The following values are all machine-learning estimates of the named functional's results, rather than calculations or measurements. Some random noise has been added.

With exchange and correlation described by estimated HSE06, the binding energy (drop in energy from two distant neutral defects to one neutral pair) for an interstitial Na atom with substitutional Y on the Si site as its nearest neighbour in silicon is about 2.4 eV.
Within the estimated r2SCAN approximation, the work of separation for the interface between Cu(111) and IrO2(101) (rutile structure) containing Al at 0.44 monolayer coverage (remark: not checked against measurements) takes the value 1.6 J/m2.
This section concerns the Co(0001)/baddeleyite-type HfO2(111) interface with B at an areal density of 2.1 nm^-2 (remark: not checked against measurements), whose work of separation (relaxed separated slabs minus the joined interface, per unit area, with the impurity on its preferred side) in estimated r2SCAN is 1.5 J/m².
Estimated HSE06 puts the binding energy of the added interstitial for an extra Au atom between lattice sites bound to the vacancy-centred Bi4V cluster in Ge (remark: all defects neutral) at 0.9 eV.
We consider the Y(0001)/Ta2C(01-11) (anti-CdI2 structure) junction incorporating 8.6 atoms/nm² of F (remark: this method has passed no lab check, and failed one on pairs that react), for which the estimated r2SCAN+rVV10 film-substrate work of separation (including relaxation, with the impurity remaining on the surface where it is more stable) is 2.1 J/m2.
In this work, the minimum segregation energy (interface minus semiconductor interior, at the most favourable site) for the TiSb/Si(001) interface with an extra Al atom between lattice sites (remark: an idealized interface) at the estimated r2SCAN level is about -2.55 eV.
Here the pair binding energy (energy of the isolated neutral defects minus that of the neutral pair) for the nearest-neighbour pair of the La_Si substitutional defect and a single B interstitial in SiGe, ordered as zinc blende (the real alloy is random) is given by estimated HSE06 as 2.7 eV.
For the Mn interstitial at the ScNiSi (relaxed from COD 1523283)/Si(111) interface (remark: an idealized interface), we find the estimated r2SCAN interface segregation energy to be -1.63 eV.
For the N_Ge substitutional defect at the plane of contact between Ni2B (relaxed from COD 1511265) and Ge(111) (remark: an idealized interface), the segregation energy (energy change on moving the dopant from inside the semiconductor to its most stable interface site) at the estimated r2SCAN level of theory is -1.4 eV.
We report the estimated r2SCAN work of adhesion (energy per area to part the interface into relaxed surfaces, leaving the impurity where the energy is lower) for the Mo(110)/Hf-ended SrHfO3(101) (orthorhombic perovskite structure) boundary decorated with 12.1 C atoms per square nanometre (remark: not checked against measurements) as about 0.3 J/m².
For an extra Pd atom between lattice sites at the interface between Mo and Ge(110) (remark: an idealized interface), estimated r2SCAN gives the segregation energy (negative when the best interface site is more stable than a site inside the semiconductor) as -2.72 eV.
The table lists the estimated r2SCAN+rVV10 work of separation after relaxation for the Ta(110)/HfO2(001) (tetragonal zirconia structure) interface after the addition of 11.8 atoms of N per square nanometre (remark: this method failed a lab check: a work of adhesion's change between two substrates) as 1.2 J/m².
